BaO<sub>14</sub>Ta<sub>4</sub>Zn<sub>3</sub>(11-20) surface (space group R-3m); ML-r²SCAN; ionization energy: 6.21 eV
Ge<sub>4</sub>Mo<sub>3</sub>SSe<sub>3</sub>Te<sub>6</sub>(001) surface (space group C2); ML-r2SCAN+rVV10; ionization energy: 5.08 eV
AuSbS2 (space group R-3m), (01-15) surface; ML-r2SCAN+rVV10; ionization energy: 5.25 eV
Ag<sub>3</sub>Cd<sub>6</sub>Mo<sub>6</sub>S<sub>26</sub>Sb<sub>3</sub>(-111) surface (space group P1); ML-r²SCAN; ionization energy: 5.41 eV
BaAl2O4 (space group P21/m), (001) surface; ML-r²SCAN; ionization energy: 2.29 eV
FeLuO<sub>3</sub>Rb(021) surface (space group Cmcm); ML-r2SCAN+U; ionization energy: 2.64 eV
LiGeTe2 (space group P-1), (100) surface; ML-r2SCAN+rVV10; ionization energy: 4.58 eV
Ba<sub>2</sub>O<sub>4</sub>Ti(001) surface (space group I4/mmm); ML-r²SCAN; ionization energy: 3.31 eV
Ba<sub>3</sub>O<sub>6</sub>Sn<sub>2</sub>Sr(0001) surface (space group P-3m1); ML-r²SCAN; ionization energy: 3.55 eV
As<sub>2</sub>GeO<sub>7</sub>(1-10) surface (space group P-1); ML-r²SCAN; ionization energy: 8.67 eV
HNO<sub>7</sub>(101) surface (space group Pnma); ML-r²SCAN; ionization energy: 7.91 eV
Ca<sub>3</sub>N<sub>2</sub>(001) surface (space group C2/m); ML-r²SCAN; ionization energy: 2.00 eV
CaMg<sub>7</sub>O<sub>48</sub>V<sub>16</sub>(102) surface (space group P-4m2); ML-r2SCAN+U; ionization energy: 7.60 eV
Na2O2 (space group P63/mmc), (10-11) surface; ML-r²SCAN; ionization energy: 2.33 eV
BiAsS3 (space group P21/c), (100) surface; ML-r²SCAN; ionization energy: 5.81 eV
Ti3GeO8 (space group Amm2), (111) surface; ML-r²SCAN; ionization energy: 7.71 eV
F<sub>4</sub>NaSb(100) surface (space group P2<sub>1</sub>/c); ML-r2SCAN+rVV10; ionization energy: 6.98 eV
AgGe<sub>2</sub>KNb<sub>2</sub>O<sub>10</sub>(001) surface (space group P2<sub>1</sub>); ML-r2SCAN+rVV10; ionization energy: 5.17 eV
Ge<sub>6</sub>Te<sub>8</sub>Zr(0001) surface (space group R-3); ML-r2SCAN+rVV10; ionization energy: 5.00 eV
I<sub>3</sub>K<sub>4</sub>Si(100) surface (space group I-43m); ML-r²SCAN; ionization energy: 3.37 eV
Ga<sub>2</sub>Mg<sub>2</sub>P<sub>4</sub>Sr(20-3) surface (space group C2/m); ML-r²SCAN; ionization energy: 4.19 eV
AuS<sub>2</sub>Y(011) surface (space group Pnma); ML-r²SCAN; ionization energy: 6.00 eV
Fr8CdSb2O10 (space group P-1), (100) surface; ML-r²SCAN; ionization energy: 2.93 eV
Lu<sub>6</sub>O<sub>12</sub>Te(211) surface (space group Pnnm); ML-r²SCAN; ionization energy: 5.52 eV